γ-Mg$_2$GeO$_4$(110)/tetragonal SnO$_2$(100) interface, fit 2; ML-r2SCAN+rVV10 with HSE06 band edges; valence offset (film less substrate): 0.2 eV
melt-quenched amorphous AlSiLaO$_x$ (Al:Si:La = 41:40:19); ML-r2SCAN meta-GGA (remark: a learned potential made the glass); formation energy: -3.2 eV/atom
melt-quenched amorphous Si–P–N (24 at.% Si, 37 at.% P and 39 at.% N); ML-r2SCAN meta-GGA (remark: a learned potential made the glass); formation energy: -0.6 eV/atom
rhombohedral hafnium chromium boride (HfCr$_2$B$_6$) (space group R-3m), (10-12) slab; ML-r2SCAN meta-GGA; work function: 4.6 eV
hexagonal C (space group P6$_3$/mmc), dilute La impurity; ML-r2SCAN+rVV10; heat of solution from its element: 6.9 eV
body-centered cubic Nb(111)/tetragonal TeO$_2$(101); ML-r2SCAN+rVV10 with HSE06 band edges (remark: this method failed a lab check); electron barrier: 1.4 eV
orthorhombic LaNi$_5$Al$_7$ intermetallic (space group Imm2), (001) slab; ML-RPBE; adsorption energy of C by RPBE: 2.0 eV
orthorhombic BaNiO₂ (barium nickel oxide) (space group Cmcm); ML-r2SCAN meta-GGA; shear modulus: 33 GPa